Rough figures, taken from calculations and perturbed at random

approximate HSE06 gives an In vacancy in zinc-blende InP (remark: v_In can rearrange into a lower defect) a transition level above valence band (-2/-3) of 0.67 eV. approximate HSE06 gives a complex of F on the C site and Ge replacing a Si atom in 4H-SiC a ε(0/-1) − E_V of 3.08 eV. approximate HSE06 gives substitutional La on the Zr sublattice paired with Nb replacing a Zr atom in monoclinic ZrO2 (space group P21/c) (remark: the host may rearrange around La_Zr–Nb_Zr(+2)) a transition level above valence band (+2/+1) of -0.1 eV. approximate HSE06 gives C substituting for O paired with substitutional Y on the Hf sublattice in HfZrO4 (space group Pc) (an ordered alloy) (remark: the host may rearrange around C_O–Y_Hf(+3)) a +3/+1 level relative to the VBM of 2.98 eV. approximate HSE06 gives the first-neighbour pair formed by Sn at a site normally held by Si and a single Cl interstitial in silicon (remark: Sn_Si–Cl_i(+1) is lower with its parts further apart) a +1/0 level relative to the VBM of 0.64 eV. approximate HSE06 gives a complex of an As atom occupying a N site and a F_N substitution in wurtzite GaN (space group P63mc) a E(+2/0) − E_VBM of 1.7 eV. approximate HSE06 gives Y replacing a Hf atom paired with a missing O atom in ferroelectric orthorhombic HfO2 a +1/0 ionization level above the VBM of 4.01 eV. approximate HSE06 predicts that substitutional O on the N site next to one Ti atom in place of a host Al atom in wurtzite AlN has a location of ε(+2/+1) above the valence band edge of 2.2 eV.